Machine-learning estimates, not calculations

θ-Al2O3, H_i–C_Al complex
functional: ML-predicted DFT-HSE06
pair binding energy for (C_Al–H_i)^0 formed from C_Al^+ + H_i^- (positive means attraction): 3.54 eV

ZrSiO4 [I41/amd], Cl migration by the vacancy mechanism, zircon-type, on O's site, paired with a vacancy of O, charge +1
functional: ML-predicted DFT-r2SCAN
migration barrier: 4.11 eV